Surrogate-model predictions (not first-principles results)

Within ML-r2SCAN, Ac2PdAl3 (space group R-3m) is found to have a CIE L* of 83.2.
AuSn<sub>2</sub>Ag<sub>7</sub>In<sub>9</sub> (space group F222) was studied in ML-r2SCAN, where its CIE L* equals 91.8.
Within ML-r2SCAN, Sc8Si3AsTe4 (space group R-3m) is found to have a CIE L* of 69.8.
Within ML-r2SCAN, MgScTePd<sub>8</sub> (space group P-31m) is found to have a CIE L* of 79.2.
Pd<sub>3</sub>Ca<sub>2</sub>GeSi<sub>4</sub> (space group P-4m2) was studied in ML-r2SCAN, where its CIE L* equals 77.9.
Within ML-r2SCAN, Al<sub>6</sub>PtTi<sub>2</sub> (space group P-3m1) is found to have a CIE L* of 78.4.
Sc<sub>4</sub>AsS<sub>3</sub> (space group P6<sub>3</sub>/mmc) was studied in ML-r2SCAN, where its CIE L* equals 61.5.
Mn<sub>8</sub>SiSbRh (space group P31c) was studied in ML-r2SCAN, where its CIE L* equals 76.5.
Within ML-r2SCAN, SrBaGeZn (space group Amm2) is found to have a CIE L* of 71.6.
Within ML-r2SCAN, SrRhSb (space group P21/c) is found to have a CIE L* of 74.4.
BeCo<sub>6</sub>Ta<sub>6</sub> (space group I422) was studied in ML-r2SCAN, where its CIE L* equals 80.4.
Rb3Cu2Ni2Sn (space group C2/m) was studied in ML-r2SCAN, where its CIE L* equals 72.4.
Within ML-r2SCAN, Zn<sub>4</sub>Au<sub>2</sub>Mg (space group P4<sub>2</sub>/mnm) is found to have a CIE L* of 87.1.
Within ML-r2SCAN, SbRu<sub>2</sub>Al<sub>2</sub>B (space group P4/mmm) is found to have a CIE L* of 73.3.
Within ML-r2SCAN, AuPt<sub>4</sub>Sr<sub>2</sub>Sb<sub>3</sub> (space group P-4m2) is found to have a CIE L* of 75.8.
Within ML-r²SCAN+rVV10, TcMo<sub>4</sub>As<sub>4</sub> (space group I4/m) is found to have a CIE L* of 76.8.